Compound; Theory; Remark; Hole barrier from the first layer into the second [eV]
Hg₀.₆₈₇₅Zn₀.₁₈₇₅Cd₀.₁₂₅S₀.₀₆₂₅Te₀.₉₃₇₅/CdTe (substrate: CdTe(001)); ML-HSE06 + SOC; this method failed a lab check; 0.35